Values estimated by a neural network for materials that may not exist (not simulated directly).

non-crystalline Ta–La–Y–Al–O (20.9 at.% Ta, 5.1 at.% La, 3.2 at.% Y, 2.5 at.% Al and 68.4 at.% O); ML-DFT (r2SCAN) (remark: a learned potential made the glass); dielectric constant κ (static) 18.6
non-crystalline Si–Sr–O–N (33.2 at.% Si, 10.5 at.% Sr, 15.2 at.% O and 41.1 at.% N); ML-DFT (r2SCAN) (remark: a learned potential made the glass); dielectric constant κ (static) 9.8
non-crystalline Ta–Si–O (25.6 at.% Ta, 3.5 at.% Si and 70.9 at.% O); ML-DFT (r2SCAN) (remark: a learned potential made the glass); dielectric constant κ (static) 16.1
non-crystalline WGeAs (atomic ratio W:Ge:As = 22:14:64); ML-DFT (r2SCAN) (remark: a learned potential made the glass); dielectric constant κ (static) 17.2
amorphous Hf88Co12 oxide; ML-DFT (r2SCAN) (remark: a learned potential made the glass); dielectric constant κ (static) 19.1
non-crystalline NbSnAsSe (atomic ratio Nb:Sn:As:Se = 15:9:4:72); ML-DFT (r2SCAN) (remark: a learned potential made the glass); dielectric constant κ (static) 14.3
non-crystalline GeTeS (atomic ratio Ge:Te:S = 33:10:57); ML-DFT (r2SCAN) (remark: a learned potential made the glass); dielectric constant κ (static) 7.8
amorphous Si64N16C12H8 at 2.764 g/cm³; ML-DFT (r2SCAN) (remark: a learned potential made the glass); dielectric constant κ (static) 15.7
amorphous Sb44Se18Te38; ML-DFT (r2SCAN) (remark: a learned potential made the glass); dielectric constant κ (static) 41.8
non-crystalline Si–B–Sn–La–O (17.9 at.% Si, 13.3 at.% B, 2.9 at.% Sn, 1.8 at.% La and 64.2 at.% O); ML-DFT (r2SCAN) (remark: a learned potential made the glass); dielectric constant κ (static) 4.99
non-crystalline Te–Nb–Bi–Ta–O (16.9 at.% Te, 5.9 at.% Nb, 5.5 at.% Bi, 4.2 at.% Ta and 67.4 at.% O); ML-DFT (r2SCAN) (remark: a learned potential made the glass); dielectric constant κ (static) 24.8
amorphous Al40Se34In26 oxide; ML-DFT (r2SCAN) (remark: a learned potential made the glass); dielectric constant κ (static) 9.9
non-crystalline Nb–Al–Zr–O (18.2 at.% Nb, 10.2 at.% Al, 3.5 at.% Zr and 68 at.% O); ML-DFT (r2SCAN) (remark: a learned potential made the glass); dielectric constant κ (static) 17.3
non-crystalline Ta–Zn–Bi–O (20.1 at.% Ta, 7.7 at.% Zn, 5.7 at.% Bi and 66.5 at.% O); ML-DFT (r2SCAN) (remark: a learned potential made the glass); dielectric constant κ (static) 20.5
amorphous Ti62Nb29La6Zr3 oxide; ML-DFT (r2SCAN) (remark: a learned potential made the glass); dielectric constant κ (static) 29.3
non-crystalline GeTeS (atomic ratio Ge:Te:S = 17:29:54); ML-DFT (r2SCAN) (remark: a learned potential made the glass); dielectric constant κ (static) 11.5